Machine-learning estimates, not calculations

1. NaInSe2(01-12) (R-3m) with a Pt(110) (Fm-3m) overlayer: estimated r²SCAN+rVV10 (remark: this method failed a lab check: work of separation) work of separation 2.2 J/m²
2. BaZnOS(010) (Cmcm) with a Sn(100) (I41/amd) overlayer: estimated r²SCAN+rVV10 (remark: this method failed a lab check: work of separation) work of separation 0.5 J/m²
3. Ba2SnO4(001) (I4/mmm) with a Zr3O(0001) (R-3c) overlayer: estimated r²SCAN+rVV10 (remark: this method failed a lab check: work of separation) work of separation 1.2 J/m²
4. Pm-3m MgAu(100) on Pa-3 MgSe2(100): estimated r²SCAN+rVV10 (remark: this method failed a lab check: work of separation) work of separation 2.4 J/m²
5. Nd2O2S(0001) (P-3m1) with a MnTe(0001) (P63/mmc) overlayer: estimated r²SCAN+rVV10 work of separation 0.4 J/m²
6. AlTaO4(001) (Pbcn) with a Mo(100) (Im-3m) overlayer: estimated r²SCAN+rVV10 (remark: this method failed a lab check: work of separation) work of separation 1.9 J/m²
7. Pm-3m Ti3AlC(100) on F-43m ZnTe(110): estimated r²SCAN+rVV10 (remark: this method failed a lab check: work of separation) work of separation 1.5 J/m²
8. ScPt3(110) (Pm-3m) with a CuAu(110) (P4/mmm) overlayer: estimated r²SCAN+rVV10 work of separation 3.5 J/m²